# A fitted model's guesses for known or invented materials

We ran ML-HSE06 on monoclinic MnBi3As3 in #4 and found that its predicted bandgap energy is 0.00 eV.
We ran ML-HSE06 on hexagonal PdC2S6 in #186 and found that its predicted bandgap energy is 1.25 eV.
When trigonal AgZn(BF4)F2 in #156 is calculated with ML-HSE06, the predicted bandgap energy is 4.80 eV.
When orthorhombic CuTiSn2Se5 in #36 is calculated with ML-HSE06, the predicted bandgap energy is 0.00 eV.